Learned estimates of DFT results for possibly hypothetical materials

| Crystal | Space group | Functional | Shear modulus G [GPa] |
|---|---|---|---|
| AlLa₄Ge₃ | I4/mcm | ML-DFT (r2SCAN) | 32 |
| Er₂LaSi₄ | Immm | ML-DFT (r2SCAN) | 62 |